ML estimates for real and hypothetical materials:

Compound & Theory & Remark & Young's modulus [GPa] \\
\hline
amorphous hafnium lanthanum silicon oxide (Hf0.64La0.23Si0.13O1.885) & ML-r2SCAN+rVV10 & a learned potential made the glass & 116 \\